# Machine-learning estimates for real and hypothetical materials (not simulated directly)

CsPbH3 in R3m, Cs vacancy (V_{Cs}); ML-HSE (remark: further charges may be stable); transition level above valence band (+1/0) 0.26 eV
GaAl3Sb4 in P-43m, Sn on Ga's site; ML-r2SCAN+rVV10 with HSE06 band edges (remark: further charges may be stable); transition level above valence band (+1/0) 1.11 eV
Y4Al2O9 in P2_1/c, Zr at the Y position (Zr_{Y}); ML-DD-RSH-CAM (remark: further charges may be stable); transition level above valence band (+1/0) 6.53 eV
CsCdBr3 in Pnma, Cd vacancy; ML-r2SCAN+rVV10 with HSE06 band edges (remark: further charges may be stable); transition level above valence band (+1/0) 0.64 eV
Li2CN2 in I4/mmm, Cu at the Li position (Cu_{Li}); ML-r2SCAN with HSE06 band edges (remark: further charges may be stable); transition level above valence band (+1/0) 1.06 eV
MgCd7O8 in P3m1, H interstitial (H_{i}); ML-DD-RSH-CAM (remark: further charges may be stable); transition level above valence band (+1/0) 2.24 eV
PtO2N2 in R-3m, I at the O position (I_{O}); ML-HSE (remark: further charges may be stable); transition level above valence band (+1/0) 1.98 eV
Hg4Po3Te in P3_121, Hg antisite on the Po site (Hg_{Po}); ML-r2SCAN with HSE06 band edges (remark: further charges may be stable); transition level above valence band (+1/0) 0.35 eV
LaOF in P4/nmm, Mg at the La position (Mg_{La}); ML-r2SCAN with HSE06 band edges (remark: further charges may be stable); transition level above valence band (+1/0) 1.01 eV
LaCuSSe in P4/nmm, S vacancy (V_{S}); ML-r2SCAN with HSE06 band edges (remark: further charges may be stable); transition level above valence band (+1/0) 1.12 eV
MgCd3O4 in P-43m, I at the O position (I_{O}); ML-HSE (remark: further charges may be stable); transition level above valence band (+1/0) 1.82 eV
KCuO2 in Immm, K antisite on the Cu site (K_{Cu}); ML-HSE (remark: further charges may be stable); transition level above valence band (+1/0) 0.77 eV